ML estimates for possibly hypothetical materials.

ML-r2SCAN with HSE06 band edges gives oxygen replacing antimony in CaAgSb (Pnma, #62) (remark: further charges may be stable) an acceptor level (0/-1) above Ev of 0.00 eV.

ML-r2SCAN with HSE06 band edges predicts that a rubidium-on-potassium antisite in RbK2Ho(PO4)2 (P-3m1, #164) (optimal growth conditions for forming the defect) (remark: further charges may be stable) has a formation energy with the Fermi level at midgap of -0.01 eV.

ML-r²SCAN gives Mn3GeN (Cmcm) an E_form of -0.38 eV per atom.

ML-r2SCAN+rVV10 gives MgAgSi (F-43m, #216) an estimated band gap Eg of 0.00 eV.

ML-r2SCAN+rVV10 with HSE06 band edges gives cubic YIr2(110) on top of chalcopyrite AgGaTe2(101) (remark: this method failed a lab check) an electron Schottky barrier of 0.55 eV.

ML-r²SCAN predicts that BaPt3B (P-6m2, #187) has a compression modulus of 137 GPa.

ML-r²SCAN gives one ruthenium and one zinc atom with their lattice sites swapped in RuIr6Zn (P4/mmm, #123) (charge: 0) a defect formation energy E_form of a closely spaced antisite pair of -0.22 eV.

an ML model of a dielectric-dependent hybrid + SOC gives the Sr0.5Ba0.5TiO3/NaSb0.25Nb0.75O3 heterojunction, coherently strained to (001)-oriented PrScO3 (remark: this method failed a lab check) a valence band offset of Ba0.5Sr0.5TiO3 with respect to NaNb0.75Sb0.25O3 of 0.39 eV.

ML-HSE06 predicts that stannite Ag2CdSnS4 (remark: without LO-TO splitting) has an ω_max(Γ) of 351 cm-1.

ML-HSE06 + SOC predicts that InAs/In0.375Ga0.625P on GaAs(001) (remark: this method failed a lab check) has a valence band offset of InAs with respect to In0.375Ga0.625P of 0.77 eV.

ML-r2SCAN+rVV10 gives amorphous Ge19S26Se55 (remark: a learned potential made the glass) a density of 3.62 g cm⁻³.

ML-r²SCAN predicts that a neutral gallium-site vacancy in PtAu3Ga8 (Pm-3m, #221) (Ga-rich) has an energy of formation of 1.05 eV.